LaCo$_5$ on CdS (10$\bar{1}$0) by ML-r2SCAN with HSE06 band edges (remark: this method failed a lab check) -> electron barrier height -0.13 eV
Mg2VGaNiH5Ir [Cc] by ML-DFT-r2SCAN -> high-frequency dielectric constant ε$_∞$ (r2SCAN) 14.8
LiVS$_3$ [No. 15] by ML-DFT-HSE06 -> high-frequency dielectric constant ε$_∞$ 7.65
Na$_4$IrO$_5$ [No. 2] by ML-DFT-r2SCAN -> bulk modulus B 69 GPa
P6/mmm ThNi2(10-11) on Fd-3m C(111), fit 4 by ML-r2SCAN+rVV10 with HSE06 band edges (remark: this method failed a lab check) -> electron barrier height 4.21 eV
amorphous Ge$_{0.14}$Si$_{0.14}$Te$_{0.72}$ by ML-r2SCAN+rVV10 (remark: a learned potential made the glass) -> ΔE$_f$ 0.05 eV per atom
Y$_3$Ni$_3$Ga$_8$ [No. 71], (105) facet by ML-DFT-r2SCAN -> E$_{vac}$ − E$_F$ 3.97 eV
2L-GaGeTe$_3$ by ML-r2SCAN+rVV10 (remark: this method failed a lab check) -> work of separation 0.274 J m-2
Zn5SnAl6 [P2/m] by ML-DFT-r2SCAN -> E$_f$ 0.09 eV per atom
amorphous Ge$_{0.63}$Al$_{0.37}$O$_{1.815}$ by ML-DFT-r2SCAN (remark: a learned potential made the glass) -> formation energy E$_f$ -2.44 eV per atom
ZrNiRu$_2$B [No. 12] by ML-DFT-r2SCAN -> elastic shear modulus 107 GPa
Cu$_{16}$MgIn$_7$O$_{32}$ [No. 82] by ML-r2SCAN+U -> bulk modulus B 179 GPa
In$_{0.1875}$Al$_{0.125}$Ga$_{0.6875}$As$_{0.8125}$P$_{0.1875}$/Al$_{0.875}$In$_{0.125}$As heterojunction, coherently strained to (110)-oriented GaAs by ML-HSE06 with spin–orbit coupling (remark: this method failed a lab check) -> valence band step from In$_{0.125}$Al$_{0.875}$As to In$_{0.1875}$Al$_{0.125}$Ga$_{0.6875}$As$_{0.8125}$P$_{0.1875}$ 0.32 eV
Al$_4$C$_2$SeS [No. 82], B replacing C (BC) by ML-DFT-HSE06 (remark: further charges may be stable) -> trap level E$_t$ − E$_v$ (0/+) 0.57 eV
V in the Ir matrix (T = 900 K) by ML-DFT-r2SCAN -> free energy change per solute atom on segregation from the bulk to grain boundaries -0.13 eV
amorphous Ga41Zn32In27 oxide by ML-r2SCAN+rVV10 (remark: a learned potential made the glass) -> Young's modulus (Y) 103 GPa
diamond-structured C (001) covered by CuAu (101) by ML-r2SCAN+rVV10 (remark: this method failed a lab check) -> work of separation 2.55 J m-2
Si-terminated W$_5$Si$_3$ (110) covered by Pt (001) by ML-r2SCAN+rVV10 (remark: this method failed a lab check) -> work of separation 4.58 J m-2
Gd$_3$Al [No. 221] by ML-DFT-r2SCAN -> bulk modulus B 48.6 GPa
SrTlAlF$_6$ [No. 149] by ML-DFT-r2SCAN -> bulk modulus B 44.2 GPa
HCrP$_2$O$_7$ [No. 5], (100) facet by ML-r2SCAN+U -> E$_{vac}$ − E$_{VBM}$ 7.74 eV
R$\bar{3}$c ZnCO$_3$ (10$\bar{1}$4)/Cmcm Al$_2$TiO$_5$ (023) interface by ML-r2SCAN+rVV10 with HSE06 band edges -> valence band step from Al$_2$TiO$_5$ to ZnCO$_3$ -0.10 eV
Nb$_2$YRu [No. 225], (100) facet by ML-r2SCAN+rVV10 -> E$_{vac}$ − E$_F$ 3.25 eV
MgSiN$_2$ (100) covered by Ag (111) by ML-r2SCAN+rVV10 with HSE06 band edges -> electron barrier height 3.44 eV